Approximate values: calculated results with some random noise added.

Using approximate DFT-r2SCAN, we find that the metastable ε(−/2−) − Ev for a lanthanum-for-hafnium substitution paired with a tin-for-hafnium substitution in m-hafnium oxide is about 3.94 eV.
For Ni(001) on top of berlinite-type AlPO4(10−12) (remark: this method failed a lab check: a work of adhesion's change between two substrates), the approximate r²SCAN+rVV10 work of separation (WoS) is about 0.8 J/m2.
The predicted association energy (positive means attraction) for neutral pair from neutral constituents for Al on In's site next to Ge on In's site in bixbyite In2O3 (Ia-3), using approximate DFT-HSE06, is -0.77 eV.
Using approximate DFT-HSE06, we find that the association energy (positive means attraction) for neutral pair from neutral constituents for a nitrogen-for-sulfur substitution paired with a rhenium-for-molybdenum substitution in 2H-molybdenum disulfide (P63/mmc) (remark: the donor level of Re_Mo is probably too deep) is 1.03 eV.
Modelling a lanthanum-for-aluminum substitution paired with an interstitial hydrogen atom in alpha-alumina (R-3c) with approximate DFT-r2SCAN, one finds that the association energy (positive means attraction) for (La_{Al}-H_{i})^{+} formed from La_{Al}^{0} + H_{i}^{+} is 1.0 eV.
Entry for HfO2(001) (P42/nmc) on a LiOH(001) (P4/nmm) substrate: approximate r²SCAN+rVV10 with HSE06 band edges conduction-band edge of HfO2 above that of LiOH = about 1.20 eV.
The table lists the approximate r²SCAN (Ansatz, on a learned potential's structure, mesh ang: 23) E_seg per defect for a Σ3(111) grain boundary in Mo with its tight atom taken out as about -3.0 eV.
In the approximate r²SCAN+rVV10 with HSE06 band edges description of KErS2(10-11) (R-3m) on a Bi2Te2S(0001) (R-3m) substrate (remark: 4f levels left out), the conduction-band edge of KErS2 above that of Bi2Te2S is 2.5 eV.
If approximate r²SCAN+rVV10 with HSE06 band edges is used for LaOCl/HgI2 bilayer (remark: this method failed a lab check: barrier for holes), the resulting valence-band edge of HgI2 above that of LaOCl is about 1.6 eV.
Q: What is the approximate HSE06 + SOC segregation energy E_seg from the bulk for B_Si at the a-Ti0.50Si0.50/Si contact (plane 5, site 1, 4 Si neighbours, sample 13)? A: about -0.50 eV.
At the approximate DFT-HSE06 level, the association energy (positive means attraction) for neutral pair from neutral constituents for a carbon-for-silicon substitution paired with a gallium-for-silicon substitution in zinc-blende SiGe (atomically ordered alloy) (remark: C_Si–Ga_Si(-1) can rearrange into a lower defect; C_Si(0) can rearrange into a lower defect) is 0.0 eV.
For the Sr/CdSe(000-1) contact (remark: this method failed a lab check: a barrier's change between two contacts on one III–V crystal; this method failed a lab check: a barrier's change between two nitrides or other such compounds on Si or Ge), we find the approximate r²SCAN with HSE06 band edges Schottky barrier height for holes to be 1.6 eV.
With the approximate r²SCAN with HSE06 band edges functional, the Schottky barrier height for electrons for CaMg2 on GaN(0001) (remark: this method failed its lab check) works out to about 0.74 eV.
The approximate DFT-HSE06 data give the valence-band edge of GaAs above that of Ge for the interface of GaAs grown on (110) germanium as about -0.74 eV.
Property: impurity energy at the interface relative to the Si interior; system: Pb incorporated on Ge or Si sites at the boundary between the Si0.75Ge0.25 layer and the underlying Si(001) (at a coverage of 0.84 × 10¹⁴ atoms cm⁻²) (remark: the alloy is an ordered stand-in); approximate DFT-r2SCAN value: -0.1 eV.
